Q: What does ML-r²SCAN give for EuScGeAu₂ [Fmmm]?
A: The cohesive energy is 4.22 eV/atom.